Values estimated by a neural network for real and hypothetical materials (not calculations).

crystal; space group; case; method; migration barrier Em [eV]
LiNaI2O8; No. 88; I(i) migration, ion charge: 1, path: the easiest; ML-r2SCAN on a learned potential's paths; 0.9
calcium metaniobate; No. 20; migration of the calcium vacancy, ion charge: 2, path: the easiest; ML-r2SCAN on a learned potential's paths; 2.0